Surrogate-model predictions for materials that may not exist (not calculations)

At the ML-DFT (r2SCAN) level, crystalline Nb₃ZrC₄ on SiO₂ (remark: a learned potential made the glass; this method failed a lab check) shows an effective work function of 3.98 eV.
At the ML-DFT (r2SCAN) level, crystalline Hf₃Ti on ZrO₂, interfacial oxygen 4.5 nm⁻² (remark: a learned potential made the glass; this method failed a lab check) shows an effective work function of 3.49 eV.
According to ML-DFT (r2SCAN), crystalline Zr₃TlN₄ on HfO₂ (remark: a learned potential made the glass; this method failed a lab check) has an effective work function of 3.75 eV.
At the ML-DFT (r2SCAN) level, crystalline MoOs on ZrO₂ (remark: a learned potential made the glass; this method failed a lab check) shows an effective work function of 4.21 eV.
According to ML-DFT (r2SCAN), HfNi on HfSiO₄, interfacial oxygen 7 nm⁻² (remark: a learned potential made the glass; this method failed a lab check) has an effective work function of 4.13 eV.
At the ML-DFT (r2SCAN) level, Ca₃Ni on Al₂O₃ (remark: a learned potential made the glass; this method failed a lab check) shows an effective work function of 3.26 eV.
According to ML-DFT (r2SCAN), Au₃La on ZrO₂ (remark: a learned potential made the glass; this method failed a lab check) has an effective work function of 3.76 eV.
According to ML-DFT (r2SCAN), largely disordered Lu on HfO₂ (remark: a learned potential made the glass; this method failed a lab check) has an effective work function of 3.39 eV.
According to ML-DFT (r2SCAN), Co₃Ag on ZrO₂ (remark: a learned potential made the glass; this method failed a lab check) has an effective work function of 4.12 eV.
At the ML-DFT (r2SCAN) level, SnZr on SiO₂ (remark: a learned potential made the glass; this method failed a lab check) shows an effective work function of 4.21 eV.
At the ML-DFT (r2SCAN) level, BeY on amorphous ZrO2 (remark: a learned potential made the glass; this method failed a lab check) shows an effective work function of 3.58 eV.
According to ML-DFT (r2SCAN), La3W on amorphous Al2O3 with 2 O/nm² between them (remark: a learned potential made the glass; this method failed a lab check) has an effective work function of 3.23 eV.
At the ML-DFT (r2SCAN) level, Mo₃Al on HfO₂ (remark: a learned potential made the glass; this method failed a lab check) shows an effective work function of 3.76 eV.
According to ML-DFT (r2SCAN), Au3Cd on amorphous Al2O3 (remark: a learned potential made the glass; this method failed a lab check) has an effective work function of 4.48 eV.
At the ML-DFT (r2SCAN) level, Ir₃Ru on ZrO₂ (remark: a learned potential made the glass; this method failed a lab check) shows an effective work function of 4.74 eV.
At the ML-DFT (r2SCAN) level, Mo3Be on amorphous HfO2 (remark: a learned potential made the glass; this method failed a lab check) shows an effective work function of 3.84 eV.
At the ML-DFT (r2SCAN) level, crystalline Ir₃V on HfO₂, interfacial oxygen 2 nm⁻² (remark: a learned potential made the glass; this method failed a lab check) shows an effective work function of 4.81 eV.
According to ML-DFT (r2SCAN), CoTi on HfO₂ (remark: a learned potential made the glass; this method failed a lab check) has an effective work function of 3.68 eV.
According to ML-DFT (r2SCAN), crystalline W₃TiN₄ on HfO₂ (remark: a learned potential made the glass; this method failed a lab check) has an effective work function of 4.21 eV.
At the ML-DFT (r2SCAN) level, Ta3Au on amorphous ZrO2 (remark: a learned potential made the glass; this method failed a lab check) shows an effective work function of 3.99 eV.
According to ML-DFT (r2SCAN), crystalline Mo3Sc on amorphous Al2O3 (remark: a learned potential made the glass; this method failed a lab check) has an effective work function of 3.86 eV.
According to ML-DFT (r2SCAN), Ba₃Ca on Al₂O₃ (remark: a learned potential made the glass; this method failed a lab check) has an effective work function of 3.27 eV.
According to ML-DFT (r2SCAN), HfTi on ZrO₂ (remark: a learned potential made the glass; this method failed a lab check) has an effective work function of 3.73 eV.
At the ML-DFT (r2SCAN) level, AuZr on ZrO₂ (remark: a learned potential made the glass; this method failed a lab check) shows an effective work function of 3.73 eV.